Properties predicted by machine learning (not first-principles results).

1. 3C-Ag (111)/tetragonal CuInS₂ (101): ML-r²SCAN+rVV10 (remark: this method failed a lab check) work of separation W_sep 1.07 J/m²
2. ordered CdSnSb₀.₅P₁.₅ [C2, monoclinic], (001) surface: ML-r²SCAN+rVV10 E_vac − E_VBM 4.75 eV
3. WB₂ on an InAs (001) substrate: ML-r²SCAN with HSE06 band edges (remark: this method failed a lab check) n-type Schottky barrier -0.46 eV
4. TlGaSi3O8 [P-1], temperature: 300: ML-r²SCAN directionally averaged lattice thermal conductivity κl at 300 K for a monoisotopic composition (Peierls–Boltzmann equation, r2SCAN) 1.15 W/m-K
5. CoSi₂ on a ZnO (101̄0) substrate: ML-r²SCAN with HSE06 band edges (remark: this method failed a lab check) n-type Schottky barrier -0.15 eV
6. Na2AcTcN4 [Pmn21]: ML-HSE predicted band gap Eg 2.89 eV
7. tetragonal ZnSiAs₂ (110)/hexagonal NbSe₂ (0001): ML-r²SCAN+rVV10 (remark: this method failed a lab check) work of separation W_sep 0.34 J/m²
8. amorphous Ge–As–Te–Se (17 at.% Ge, 23 at.% As, 36 at.% Te and 24 at.% Se): ML-r²SCAN (remark: a learned potential made the glass) zero-frequency dielectric constant 16.2
9. ScPt₂Zn [Fm3̄m, cubic], (110) surface: ML-RPBE Ead of H using RPBE -0.27 eV
10. InGaP2 [P-4m2], Mg on Ga's site: ML-r²SCAN with HSE06 band edges (remark: further charges may be stable) (0/-) defect level above the top of the valence band 0.03 eV
11. Bi₂MnFeO₆ [P1, triclinic]: ML-HSE ion-clamped dielectric constant 6.22
12. YRu₂IrB [P4/mmm, tetragonal], (001) surface: an ML model of the study of adsorption in HSE06+D4 (starting from r²SCAN's structures) adsorption energy E_ads of CH₃ calculated using HSE06 with the D4 dispersion correction -0.26 eV
13. FrRbAl₁₀S₁₆ [R3, rhombohedral], temperature: 300: ML-r²SCAN directionally averaged lattice thermal conductivity κl at 300 K for a monoisotopic composition (Peierls–Boltzmann equation, r2SCAN) 1.21 W/m-K
14. La₂O₂Te [I4/mmm, tetragonal], (102) surface: ML-r²SCAN surface energy 0.72 J/m²
15. AgBSe₂ [C2/c, monoclinic], (010) surface, from the bulk band edges: ML-r²SCAN+rVV10 E_vac − E_VBM 5.17 eV
16. YPb2 on Si(111), with segregated Er: ML-r²SCAN with HSE06 band edges (remark: this method failed a lab check; 4f levels left out) n-type Schottky barrier 0.28 eV
17. Pb (111)/single-layer MoSe₂ contact: ML-r²SCAN+rVV10 with HSE06 band edges (remark: this method failed a lab check) n-type Schottky barrier 0.48 eV
18. a-SnZrO₄/4H-SiC insulator-semiconductor interface: ML-r²SCAN with hybrid band edges (remark: a learned potential made the glass; this method failed a lab check) conduction-band offset ΔEc (barrier for electrons) -0.83 eV
19. ScHfO₃F [P2₁/c, monoclinic]: ML-r²SCAN CBM effective mass 2.48 m_0
20. Fr₂Rb₂PoI₂Br₁₁ [Fm3̄m, cubic]: ML-HSE predicted band gap Eg 0.00 eV
21. KInO₂ [Pna2₁, orthorhombic]: ML-r²SCANh ion-clamped dielectric constant 3.03
22. amorphous As20Si13Ge5Te26Se36: ML-r²SCAN+D3 (remark: a learned potential made the glass) formation energy -0.09 eV per atom
23. orthorhombic CaZrO₃ (010)/tetragonal ZnSiAs₂ (100), coincidence cell 3: ML-r²SCAN+rVV10 (remark: this method failed a lab check) work of separation W_sep 0.81 J/m²
24. amorphous Hg–Si–As–Se (15 at.% Hg, 19 at.% Si, 22 at.% As and 44 at.% Se): ML-r²SCAN+D3 (remark: a learned potential made the glass) formation energy -0.23 eV per atom